Neural-network predictions (not simulated directly):

1. amorphous In81P13B6 oxide: ML-DFT (r2SCAN) (remark: a learned potential made the glass) low-frequency dielectric constant 14.2
2. Ni3Cu(112) slab (Pmmm): ML-DFT (r2SCAN) surface formation energy 2.00 J m-2